| formula | space group | system | theory | remark | result |
|---|---|---|---|---|---|
| hexagonal DyCsSiS4(10-10) surface | #194 | from the bulk band edges | ML-HSE | 4f levels left out | IP 5.82 eV |
| In0.6875Ga0.3125As0.1875P0.8125/ZnTe interface grown on GaSb(001) | - | - | ML-HSE06 with spin–orbit coupling | this method failed a lab check | barrier height for electrons going from In0.6875Ga0.3125As0.1875P0.8125 to ZnTe 1.19 eV |